* potassium cerium telluride (KCeTe2) in R-3m, no. 166: ML-r²SCAN+rVV10 shifted to the HSE06 gap direct absorption edge (α = 1 μm⁻¹) 3.04 eV